| compound | space group | method | estimated rate of change of the minimum vertical gap with the natural logarithm of volume [eV] |
|---|---|---|---|
| (NH4)2C12H12 | Fm-3 | ML-r2SCAN+rVV10 | 0.31 |
| In2Ni4O7 | P6_3/mmc | ML-r2SCAN | -1.90 |
| Hg2CdO6Se | P-1 | ML-r2SCAN | 0.44 |
| Cu2K4Te2S | C2/c | ML-r2SCAN | -1.94 |